Estimates, from a fitted model

For each compound: ML-estimated Debye temperature [K]; ML-estimated thermal conductivity [W m⁻¹ K⁻¹]
LaAl$_{1.28}$Si$_{0.72}$: 400 3.03
NbCe$_2$: 160 9.0
Ga$_3$ZnC: 350 10.9
Bi$_2$Mg: 140 13.6
HoB$_2$Pd$_3$: 330 22.0
Ni$_2$TlTe$_2$: 160 12.4
PtBi$_2$Ni: 180 29.3
Ge$_2$CS: 290 13.3
Ti5Ni0.22Sb2.78 [I4/mcm]: 320 3.25
LiZn2Ge: 300 33.9
ErSiTe: 250 8.0
Ni$_2$ErLa$_5$Ba$_2$O$_{13}$: 350 1.81
LaFeAsO$_{0.96}$F$_{0.04}$: 320 3.39
Si$_4$Ru$_4$Al$_3$: 520 8.0
GdY2MnHg4: 180 10.2
GeIrSi [Pnma]: 310 9.2
Ce$_{0.98}$Pr$_{0.02}$CrGe$_3$ [P6$_3$/mmc]: 250 2.21
W$_6$Ni$_3$Co$_3$C: 360 9.1
LuNiP [P63mc]: 340 14.8
Ba0.94Ca0.06Mg2P2: 370 3.88
Rb2Ti2P2O: 240 2.07
TiZrVN3: 710 12.9
Pd$_2$VGa: 240 10.1
Ca0.6Zn0.4O: 510 3.21
Ba$_{0.92}$Co$_4$Sb$_{11.4}$Sn$_{0.6}$: 290 2.88
Dy4FeAl12: 430 20.5
Os$_2$Sm$_3$S$_{10}$: 290 2.56
Sr$_3$Sc$_2$Si$_5$: 380 7.8
LuZrCu4: 280 23.7
In$_7$Sr$_2$Cs: 180 17.5
CoAgVO$_4$: 360 1.62
SrSbTe$_2$F: 180 0.91